Machine-learning estimates, not calculations

Calculations on a rocksaline MgMoN2 (0001)/orthorhombic LaInO3 (110) stack with surrogate r2SCAN+rVV10 yield an ideal work of separation (W_sep) of 2.89 J/m2.